Li on Be's site in Ag2BeGeS4 (I-4) was studied in ML-r²SCAN with HSE06 band edges (remark: further charges may be stable), where its (0/-) charge transition level above the VBM equals 0.21 eV.